{"compound": "Mg10Nb3O12(PO4)3F2", "space_group": "P-6", "method": "ML-r²SCAN", "ΔE(VB1–VB2) [eV]": 0.00}
{"compound": "NaScHf2S6", "space_group": "Cmce", "method": "ML-r²SCAN+rVV10", "ΔE(VB1–VB2) [eV]": 0.02}
{"compound": "Li5Ta3Cu4Se4Cl8", "space_group": "P-1", "method": "ML-r²SCAN+rVV10", "ΔE(VB1–VB2) [eV]": 0.15}
{"compound": "RbBiCdTe3", "space_group": "Cmcm", "method": "ML-r²SCAN+rVV10", "ΔE(VB1–VB2) [eV]": 0.06}